Neural-network predictions for materials that may not exist (not first-principles results):

At the ML-HSE06 level, triclinic GdB₂O₄Cl (P1̄) shows an electronic contribution to the dielectric constant of 3.03.

According to ML-RPBE, the (111) surface of Rh2MoPt (P4/mmm) has an E_ads(N) from RPBE of -0.54 eV.

According to ML-r2SCAN with HSE06 band edges, a molybdenum-on-zirconium antisite in orthorhombic Zr₂MoO₄(PO₄)₂ (zirconium molybdate phosphate) (Pbcn) (in the growth that favours it most) (remark: further charges may be stable) has a formation energy with the Fermi level at midgap of 0.75 eV.

According to ML-r2SCAN, a neutral oxygen monovacancy in monoclinic IrMoO₆ (P2₁/c) (O-rich) has a formation energy E_f of 1.40 eV.

According to ML-r2SCAN+rVV10 with HSE06 band edges, a Mo(110) contact to cubic GaN(110) (remark: this method failed a lab check) has a Schottky barrier height for electrons of 0.65 eV.

According to an ML model of a dielectric-dependent hybrid + SOC, LaGaO3/BaTiO3 on KNbO3(001) (remark: this method failed a lab check) has a hole barrier from the first layer into the second layer of -0.28 eV.

At the ML-r2SCAN+rVV10 level, an As₂Se₃(010)/Pd₂Si(112̄1) junction (remark: this method failed a lab check) shows a work of separation W_sep of 0.94 J m-2.

According to an ML model of a learned potential, glassy GeAlON (29 at.% Ge, 9.7 at.% Al, 38.6 at.% O and 22.7 at.% N) has a ρ of 3.73 g/cm^3.